Predictions of a model fitted to DFT for materials that may not exist.

Calculations on Ba3(BO3)2 [R-3c] with ML-r²SCAN0 yield a static k value of 10.5.